Surrogate-model predictions

With estimated r2SCAN+rVV10, we obtain for cubic V3Ge (110) with a hexagonal ScB2 (10-11) overlayer a work of separation (WoS) of 4.16 J m⁻².